These calculated values have been blurred a little, so none is exact

With approximate HSE06, we obtain for substitutional Y on the Hf sublattice next to Y replacing a Hf atom in monoclinic HfO2 an energy of the 0/-1 transition above the valence band top of 0.59 eV.